| formula | symmetry | functional | conduction-band spin splitting [meV] |
|---|---|---|---|
| N34H24F2Se6 | P-1, triclinic | ML-r2SCAN + SOC | 0.0 |
| CdP2O6 | C2/c, monoclinic | ML-r2SCAN + SOC | 0.0 |
| PbBiO2I | I4mm, tetragonal | ML-r2SCAN + SOC | 78.7 |
| Mg3IO6 | R-3, rhombohedral | ML-r2SCAN + SOC | 0.0 |